Estimates for ideal, clean interfaces

Q: What does ML-predicted r²SCAN+rVV10 give for P63/mmc PtSn(10-10) on Fd-3m Si(100) (remark: this method failed a lab check: work of separation)?
A: The work of separation is 1.9 J/m².

Q: What does ML-predicted r²SCAN+rVV10 give for tetragonal Ti5Si4(100) on a rhombohedral MgAl2Se4(0001) substrate (remark: this method failed a lab check: work of separation)?
A: The work of separation is 0.5 J/m².

Q: What does ML-predicted r²SCAN+rVV10 give for marcasite-type CuSe2(101) on a hexagonal Ru(10-10) substrate?
A: The work of separation is 3.2 J/m².

Task: estimate the ML-predicted r²SCAN+rVV10 result for Pm-3m CuAu3(100) on Fm-3m Na2Se(110) (remark: this method failed a lab check: work of separation).
Answer: work of separation 1 J/m²

Task: estimate the ML-predicted r²SCAN+rVV10 result for cubic YB6(110) on a cubic Rb2Te(110) substrate (remark: this method failed a lab check: work of separation).
Answer: work of separation 1.1 J/m²

Q: What does ML-predicted r²SCAN+rVV10 give for tetragonal BaHfN2(001) on a cubic NaBr(110) substrate?
A: The work of separation is 0.4 J/m².

Q: What does ML-predicted r²SCAN+rVV10 give for orthorhombic TaNi3(001) on a fcc Cu(111) substrate?
A: The work of separation is 4.1 J/m².

Q: What does ML-predicted r²SCAN+rVV10 give for bct Pa(101) on a tetragonal LuPO4(110) substrate (remark: this method failed a lab check: work of separation)?
A: The work of separation is 1.5 J/m².

Task: estimate the ML-predicted r²SCAN+rVV10 result for Pnma NiSi(111) on F-43m AlAs(110) (remark: this method failed a lab check: work of separation).
Answer: work of separation 1.8 J/m²

Task: estimate the ML-predicted r²SCAN+rVV10 result for tetragonal TaO2(100) on a trigonal Sb2Te(0001) substrate.
Answer: work of separation 0.3 J/m²

Q: What does ML-predicted r²SCAN+rVV10 give for tetragonal NbAs(001) on a SiO2(100) (P41212) substrate (remark: this method failed a lab check: work of separation)?
A: The work of separation is 3.3 J/m².

Q: What does ML-predicted r²SCAN+rVV10 give for L12 ThRh3(111) on a cubic SrMg(100) substrate?
A: The work of separation is 2.7 J/m².